Machine-learning estimates, not calculations

Crystal, Symmetry, Case, Method, Remark, Result
silicon, -, Sb–Cu defect pair (Sb_Si–Cu_i), estimated HSE06, shallow levels aren't counted, (+/0) defect level above the top of the valence band 0.89 eV
zircon-type ZrSiO4, -, P–Na defect pair (P_Si–Na_i), surrogate HSE06, -, "pairing energy ((P_Si-Na_i)[2+] from P_Si[+] + Na_i[+], positive if bound) -0.27 eV"
wurtzite AlN, P63mc, interstitial K next to interstitial Li, surrogate HSE06, -, "pairing energy (neutral pair from neutral constituents, positive if bound) 1.53 eV"
m-hafnium oxide, -, Be–H defect pair (Be_i–H_i), ML-estimated HSE06, -, "pairing energy ((Be_i-H_i)[3+] from Be_i[2+] + H_i[+], positive if bound) -0.31 eV"
rutile tin dioxide, "P42/mnm, #136", Fe–Si defect pair (Fe_Sn–Si_Sn), ML-HSE06, shallow levels aren't counted, (2+/+) defect level above the top of the valence band 0.41 eV
α-quartz germanium dioxide, "P3121, #152", S–N defect pair (S_O–N_i), ML-HSE06, shallow levels aren't counted, (-/2-) defect level above the top of the valence band 5.22 eV
monoclinic gallium oxide, -, B–Ba defect pair (B_Ga–Ba_Ga), ML-HSE06, shallow levels aren't counted, donor ionization energy (+/0) 3.14 eV
wurtzite beryllium oxide, "P63mc, #186", "migration of the W interstitial, +3 charge state", ML-r2SCAN, -, migration barrier 2.24 eV
sinoite (disilicon dinitride oxide), -, Sn–K defect pair (Sn_Si–K_i), surrogate HSE06, -, "pairing energy ((Sn_Si-K_i)[+] from Sn_Si[0] + K_i[+], positive if bound) 0.28 eV"
α-Al2O3, R-3c, Li on Al's site next to Sb on Al's site, estimated HSE06, -, "pairing energy ((Li_Al-Sb_Al)[4-] from Li_Al[2-] + Sb_Al[2-], positive if bound) -1.2 eV"
gallium arsenide, -, Mn–O defect pair (Mn_Ga–O_As), surrogate HSE06, shallow levels aren't counted, (-/2-) defect level above the top of the valence band 1.28 eV
monoclinic ordered Hf0.5Zr0.5O2, "Pc, #7", "Al–Mg defect pair (Al_Hf–Mg_Zr), an ordered alloy", estimated HSE06, shallow levels aren't counted, acceptor ionization energy (0/-) 1.28 eV
2H-MoS2, P63/mmc, N on S's site next to Zn on Mo's site, ML-HSE06, -, "pairing energy (Fermi energy at mid-gap, positive if bound) -0.17 eV"
tetragonal tin monoxide, -, C–Y defect pair (C_O–Y_Sn), ML-estimated HSE06, shallow levels aren't counted, (2+/+) defect level above the top of the valence band 0.06 eV
ZnTe, F-43m, "Be migration by the interstitial mechanism, zinc-blende, charge +2", ML-estimated HSE06, -, migration barrier 0.58 eV
low quartz (silica), -, Cu–I defect pair (Cu_Si–I_O), ML-estimated HSE06, -, "pairing energy (Fermi energy at the valence band edge, positive if bound) 5.16 eV"
monoclinic zirconia, -, Cl–Sn defect pair (Cl_O–Sn_Zr), ML-predicted HSE06, shallow levels aren't counted, (3+/+) defect level above the top of the valence band 0.43 eV
zinc oxide, -, "diffusion of the Fe_Zn-V_Zn complex, -2 charge state", surrogate r2SCAN, -, migration barrier 1.06 eV
niobium, -, diffusion of the B_Nb-V_Nb complex, ML-predicted r2SCAN, -, migration barrier 1.06 eV
rhombohedral lanthanum aluminate, -, Ni–Si defect pair (Ni_La–Si_O), surrogate HSE06, shallow levels aren't counted, (-/2-) defect level above the top of the valence band 3.58 eV
cubic diamond (carbon), -, Cl–S defect pair (Cl_C–S_C), surrogate HSE06, shallow levels aren't counted, (+/0) defect level above the top of the valence band 2.57 eV
4H-silicon carbide, -, O–Ti defect pair (O_Si–Ti_Si), ML-predicted HSE06, shallow levels aren't counted, (-/2-) defect level above the top of the valence band 2.86 eV
aluminum arsenide, -, "migration of the Pd interstitial, +2 charge state", estimated r2SCAN, -, migration barrier 0.73 eV
fluorite-type calcium fluoride, "Fm-3m, #225", "diffusion of the Sn_Ca-V_Ca complex, neutral", ML-predicted r2SCAN, -, migration barrier 2.51 eV